# A fitted model's guesses for possibly hypothetical materials (not calculations)

Hf-terminated aluminium diboride-type HfB₂ (0001)/Cu (111) interface; ML-r2SCAN+rVV10 (remark: this method failed a lab check); contact angle θ 0 degrees